monolayer h-BN on Ir(100) was studied in ML-r2SCAN+rVV10 with HSE06 band edges (remark: this method failed a lab check), where its electron barrier height equals 3.79 eV.

Within ML-HSE, AgAlTe2 (P21, monoclinic) is found to have an estimated energy gap of 1.88 eV.

the Rh(001)/Sr-terminated SrHfO3(101) interface was studied in ML-r2SCAN+rVV10 with HSE06 band edges, where its electron barrier height equals 2.73 eV.

Ra6Y3Ta2NbO18 (C2/m) was studied in ML-r²SCAN, where its estimated energy gap equals 3.36 eV.

Within ML-r²SCAN, the ThPt3(111) surface (Pm-3m, cubic) is found to have a WF of 4.08 eV.

Within ML-r²SCAN, a neutral V_Ir center in Ba2MgIr4Ge4 (Cmcm, orthorhombic) (Ir-rich) is found to have a defect formation energy of 1.27 eV.

the Ag(111)/monolayer MoTe2 contact was studied in ML-r2SCAN+rVV10, where its unrelaxed W_sep equals 0.78 J/m².

Within ML-HSE, a H_i center in Ra2Nb2O7 (Cmc21, orthorhombic) (remark: further charges may be stable) is found to have a (+/0) defect level above the top of the valence band of 3.70 eV.